Estimates for ideal, clean interfaces

At the surrogate r2SCAN+rVV10 level, an orthorhombic Ti3B4(001)/cubic Nb3Sn(110) junction shows a work of interfacial separation of 4.03 J m-2.

According to surrogate r2SCAN+rVV10, an orthorhombic antiperovskite Sr3SiO(010)/trigonal CdAs2O6(10-10) junction has a work of interfacial separation of 2.77 J m-2.

At the surrogate r2SCAN+rVV10 level, an orthorhombic Pd3S(001)/orthorhombic V6Si5(011) junction shows a work of interfacial separation of 3.4 J m-2.

At the surrogate r2SCAN+rVV10 level, an orthorhombic TiSi(001)/cubic Nb3Pt(111) junction shows a work of interfacial separation of 4.25 J m-2.